Surrogate-model predictions

Calculations on the Hf3Si2(110)/Cu(110) interface with surrogate r²SCAN+rVV10 yield an interfacial work of separation of 4.09 J/m².
Calculations on the cubic CuI(110)/AgInSe2(110) interface with surrogate r²SCAN+rVV10 yield an interfacial work of separation of 0.67 J/m².
With surrogate r²SCAN+rVV10, we obtain for the ScAlN2(010) [wurtzite (10-10)]/GdVO4(110) interface an interfacial work of separation of 2.03 J/m².
Calculations on the Hf3AlN(001)/CsICl2(12-32) interface with surrogate r²SCAN+rVV10 (remark: this method failed a lab check: work of separation) yield an interfacial work of separation of 2.69 J/m².
Calculations on the RuAs2(101)/AgGaSe2(101) interface with surrogate r²SCAN+rVV10 yield an interfacial work of separation of 1.16 J/m².
Calculations on P4/mbm V3B2(100) on F-43m GaAs(110) with surrogate r²SCAN+rVV10 (remark: this method failed a lab check: work of separation) yield an interfacial work of separation of 2.94 J/m².
Calculations on Pm-3m YbIn(110) on Pm-3m PdCu3(100) with surrogate r²SCAN+rVV10 yield an interfacial work of separation of 3.06 J/m².
With surrogate r²SCAN+rVV10, we obtain for Fm-3m Rh(100) on Pnma PtSi(011) an interfacial work of separation of 4.2 J/m².